{"compound": "Au5In2Al5Sc6La6", "space_group": "R3m", "method": "ML-PBEsol with spin–orbit coupling", "intrinsic resistivity at 300 K [μΩ·cm]": 185}
{"compound": "intermetallic SrTaIn", "space_group": "P-62m", "method": "ML-r2SCAN meta-GGA", "intrinsic resistivity at 300 K [μΩ·cm]": 107}
{"compound": "AsAl12", "space_group": "Im-3", "method": "ML-r2SCAN meta-GGA", "intrinsic resistivity at 300 K [μΩ·cm]": 8.8}
{"compound": "sodium silver bromide NaAg4Br6", "space_group": "P6/mmm", "method": "ML-DFT (PBEsol)", "intrinsic resistivity at 300 K [μΩ·cm]": 90}
{"compound": "intermetallic Bi3PdRu8Pt", "space_group": "P3", "method": "ML-DFT (PBEsol)", "intrinsic resistivity at 300 K [μΩ·cm]": 52}
{"compound": "thorium osmium phosphide ThOs2P2", "space_group": "P4/nmm", "method": "ML-r2SCAN meta-GGA", "intrinsic resistivity at 300 K [μΩ·cm]": 50}
{"compound": "potassium lutetium plutonium telluride K6Lu8Pu9Te19", "space_group": "C2/m", "method": "ML-r2SCAN meta-GGA", "intrinsic resistivity at 300 K [μΩ·cm]": 154}
{"compound": "intermetallic ZnCu2Pd7", "space_group": "P4/mnc", "method": "ML-DFT (PBEsol)", "intrinsic resistivity at 300 K [μΩ·cm]": 10.2}
{"compound": "intermetallic VCrRh6", "space_group": "P4/mmm", "method": "ML-r2SCAN meta-GGA", "intrinsic resistivity at 300 K [μΩ·cm]": 14.8}
{"compound": "tantalum gold nitride Ta3AuN", "space_group": "Cmcm", "method": "ML-r2SCAN meta-GGA", "intrinsic resistivity at 300 K [μΩ·cm]": 60}
{"compound": "TiMoN2", "space_group": "Pmmn", "method": "ML-r2SCAN meta-GGA", "intrinsic resistivity at 300 K [μΩ·cm]": 27.8}
{"compound": "intermetallic Co3Ni5", "space_group": "Cmmm", "method": "ML-DFT (PBEsol)", "intrinsic resistivity at 300 K [μΩ·cm]": 2.10}
{"compound": "manganese aluminum cobalt silicide MnAl3Co3Si", "space_group": "P4/mmm", "method": "ML-DFT (PBEsol)", "intrinsic resistivity at 300 K [μΩ·cm]": 11.7}
{"compound": "InPa6Se8", "space_group": "P-3", "method": "ML-r2SCAN meta-GGA", "intrinsic resistivity at 300 K [μΩ·cm]": 191}
{"compound": "intermetallic ScPdMg", "space_group": "Cmcm", "method": "ML-r2SCAN meta-GGA", "intrinsic resistivity at 300 K [μΩ·cm]": 20.9}
{"compound": "yttrium mercury selenide Y6HgSe5", "space_group": "C2/m", "method": "ML-r2SCAN meta-GGA", "intrinsic resistivity at 300 K [μΩ·cm]": 41.7}
{"compound": "AuPdGa4YLa", "space_group": "Cmcm", "method": "ML-r2SCAN meta-GGA", "intrinsic resistivity at 300 K [μΩ·cm]": 31.9}
{"compound": "Nb4Co2N", "space_group": "Fd-3m", "method": "ML-r2SCAN meta-GGA", "intrinsic resistivity at 300 K [μΩ·cm]": 132}
{"compound": "NiPt2Cd", "space_group": "P4/mmm", "method": "ML-r2SCAN meta-GGA", "intrinsic resistivity at 300 K [μΩ·cm]": 7.6}
{"compound": "ZrThN2", "space_group": "P4/mmm", "method": "ML-DFT (PBEsol)", "intrinsic resistivity at 300 K [μΩ·cm]": 13.4}
{"compound": "cerium manganese iron boride CeMnFeB6", "space_group": "Imm2", "method": "ML-PBEsol with spin–orbit coupling", "intrinsic resistivity at 300 K [μΩ·cm]": 52}
{"compound": "intermetallic La8HfSc7Zn8", "space_group": "C2", "method": "ML-r2SCAN meta-GGA", "intrinsic resistivity at 300 K [μΩ·cm]": 214}
{"compound": "Ba4Rh2AgZn", "space_group": "P-6m2", "method": "ML-r2SCAN meta-GGA", "intrinsic resistivity at 300 K [μΩ·cm]": 49}
{"compound": "indium titanium nitride In8TiN6", "space_group": "R32", "method": "ML-r2SCAN meta-GGA", "intrinsic resistivity at 300 K [μΩ·cm]": 44.8}